Neural-network predictions (not first-principles results).

Crystal & Symmetry & Theory & Electronic permittivity \\
\hline
CsBF4 & Pnma & ML-HSE & 1.87 \\